* LiO(11-20) grown on AlGaAs2(001) [zincblende (100)]: ML-r2SCAN+rVV10 with HSE06 band edges conduction band offset E_c(film) − E_c(substrate) 0.52 eV
* Mg5Ag7Ba (space group Imm2): ML-r²SCAN cohesive energy 2.52 eV per atom